Ti2N on AlP(001) was studied in ML-r2SCAN, where its interface energy E_int equals 1.07 J/m^2.
Within ML-r2SCAN, Tb4Ni13Ge4 in Cmmm is found to have an unscreened plasma frequency of 2.48 eV.
A N dopant on an O site (N(O)) in Sr3CrO6 in P21/c, No. 14 (in the growth that favours it most) was studied in ML-r2SCAN with HSE06 band edges (remark: further charges may be stable), where its E_form (E_F at midgap) equals 2.44 eV.
Within ML-r2SCAN, Sc21Mn3Ni4Rh8 in P6/mmm, No. 191 is found to have a ΔH_f of -0.57 eV/atom.